glassy Al2S49Se49; ML-r2SCAN with HSE06's shift (remark: a learned potential made the glass; this method failed a lab check); estimated Tauc gap 1.80 eV